Estimates for ideal, clean interfaces

Sc(0001) on Al-ended V2AlC(0001) (211 MAX structure) / estimated r2SCAN+rVV10 (remark: this method has passed no lab check, and failed one on pairs that react) / work of separation: 3.2 J/m²
C49-structured TiSi2(010)–Ca(111) interface / estimated r2SCAN+rVV10 (remark: this method has passed no lab check, and failed one on pairs that react) / work of separation: 2.02 J/m²
P4/mmm MnAl(001) on Pm-3m Sc3InN(111) / estimated r2SCAN+rVV10 / work of separation: 2.89 J/m²
β-Li3Sb(110)/cubic GaP(110) / estimated r2SCAN+rVV10 / work of separation: 0.86 J/m²
cubic Nb3Pt(111)/TiSi2(001) [Fddd] / estimated r2SCAN+rVV10 / work of separation: 4.04 J/m²
body-centered cubic V(100)/hexagonal Ru(0001) / estimated r2SCAN+rVV10 / work of separation: 5.21 J/m²
hexagonal WN(0001)/β-Ta2N(11-2-1) / estimated r2SCAN+rVV10 / work of separation: 5.61 J/m²
cubic YZn(100)/cubic CsPbCl3(100) / estimated r2SCAN+rVV10 (remark: this method failed a lab check: work of separation) / work of separation: 1.73 J/m²